Surrogate-model predictions

According to surrogate r2SCAN+rVV10, D8m pentatungsten trisilicide (101) on monoclinic tantalum diantimonide (10$\bar{1}$) has an interfacial work of separation of 2.36 J m-2. According to surrogate r2SCAN+rVV10, tetragonal Ta$_2$Se (001) on C-type lutetium pyrosilicate (010) (remark: this method failed a lab check: work of separation) has an interfacial work of separation of 0.44 J m-2. At the surrogate r2SCAN+rVV10 level, trigonal SrMg$_2$N$_2$ (0001) on orthorhombic platinum dioxide (100) shows an interfacial work of separation of 2.6 J m-2. At the surrogate r2SCAN+rVV10 level, cubic tantalum carbide (100) on trigonal CaMg$_2$Sb$_2$ (10$\bar{1}$1) (remark: this method failed a lab check: work of separation) shows an interfacial work of separation of 0.81 J m-2. According to surrogate r2SCAN+rVV10, hexagonal LaCu$_2$ (10$\bar{1}$1) on tetragonal Pt$_3$Ge (112) has an interfacial work of separation of 3.41 J m-2. According to surrogate r2SCAN+rVV10, fcc copper (111) on tetragonal zinc cyanamide (110) (remark: this method failed a lab check: work of separation) has an interfacial work of separation of 0.89 J m-2. At the surrogate r2SCAN+rVV10 level, rhombohedral Pd$_{20}$Te$_7$ (11$\bar{2}$0) on orthorhombic Y$_4$C$_5$ (010) shows an interfacial work of separation of 3.04 J m-2. According to surrogate r2SCAN+rVV10, Cmcm ScGe(010) on P4/nmm LaCuOSe(101) (remark: this method failed a lab check: work of separation) has an interfacial work of separation of 1.51 J m-2. At the surrogate r2SCAN+rVV10 level, orthorhombic Cu$_3$Sn (100) on β-Ta$_2$N (0001) shows an interfacial work of separation of 3.72 J m-2. According to surrogate r2SCAN+rVV10, orthorhombic titanium digermanide (111) on orthorhombic SrCaSn (100) (remark: this method failed a lab check: work of separation) has an interfacial work of separation of 1.19 J m-2. At the surrogate r2SCAN+rVV10 level, orthorhombic germanium selenide (100) on rhombohedral MgAl$_2$Se$_4$ (0001) shows an interfacial work of separation of 0.27 J m-2. According to surrogate r2SCAN+rVV10, body-centered cubic molybdenum (111) on MgCu2-type YNi$_2$ (111) has an interfacial work of separation of 3.63 J m-2. At the surrogate r2SCAN+rVV10 level, hexagonal Pt$_2$Si$_3$ (0001) on tetragonal Ti$_4$O$_5$ (001) shows an interfacial work of separation of 2.1 J m-2. At the surrogate r2SCAN+rVV10 level, orthorhombic Nb$_3$B$_4$ (001) on tetragonal tungsten disilicide (001) shows an interfacial work of separation of 4.98 J m-2. At the surrogate r2SCAN+rVV10 level, cubic rubidium hydride (100) on indium monoselenide (0001) (P6$_3$/mmc) shows an interfacial work of separation of 0.24 J m-2. According to surrogate r2SCAN+rVV10, the titanium aluminide (101)–fluorite-type cadmium fluoride (110) interface (remark: this method failed a lab check: a work of adhesion's change between two substrates) has an interfacial work of separation of 2.13 J m-2. According to surrogate r2SCAN+rVV10, orthorhombic iron diphosphide (101) on cubic gallium phosphide (110) has an interfacial work of separation of 1.48 J m-2. According to surrogate r2SCAN+rVV10, P6/mmm LaZn5(11-21) on C2/m MgV2O6(001) (remark: this method failed a lab check: work of separation) has an interfacial work of separation of 1.31 J m-2. According to surrogate r2SCAN+rVV10, tetragonal titanium trialuminide (112) on tetragonal dihafnium silicide (101) has an interfacial work of separation of 3.13 J m-2. At the surrogate r2SCAN+rVV10 level, tetragonal niobium arsenide (001) on hexagonal cadmium sulfide (10$\bar{1}$0) (remark: this method failed a lab check: work of separation) shows an interfacial work of separation of 2.17 J m-2. At the surrogate r2SCAN+rVV10 level, rhombohedral NaInS$_2$ (10$\bar{1}$4) on olivine-type beryllium aluminate (100) shows an interfacial work of separation of 0.9 J m-2. At the surrogate r2SCAN+rVV10 level, body-centered cubic molybdenum (100) on gallium selenide (0001) (P6$_3$/mmc) (remark: this method failed a lab check: work of separation) shows an interfacial work of separation of 1.66 J m-2. At the surrogate r2SCAN+rVV10 level, the lead (001)–fluorite-type calcium fluoride (110) interface (remark: this method failed a lab check: a work of adhesion's change between two substrates) shows an interfacial work of separation of 0.3 J m-2. At the surrogate r2SCAN+rVV10 level, cubic YIr$_2$ (110) on orthorhombic lanthanum gallate (001) (remark: this method failed a lab check: work of separation) shows an interfacial work of separation of 2.53 J m-2.